{"formula": "NiB/Si(110) Schottky contact", "xc": "ML-r2SCAN with HSE06 band edges", "remark": "this method failed a lab check", "n-type barrier height [eV]": 0.55}
{"formula": "PdSn3/AlGaSb2(001) Schottky contact", "xc": "ML-r2SCAN with HSE06 band edges", "remark": "this method failed a lab check", "n-type barrier height [eV]": 0.49}
{"formula": "V3Pd/AlGaSb2(110) Schottky contact", "xc": "ML-r2SCAN with HSE06 band edges", "remark": "this method failed a lab check", "n-type barrier height [eV]": 0.41}
{"formula": "Cu2As/Ga2AsP(001) Schottky contact", "xc": "ML-r2SCAN with HSE06 band edges", "remark": "this method failed a lab check", "n-type barrier height [eV]": 1.21}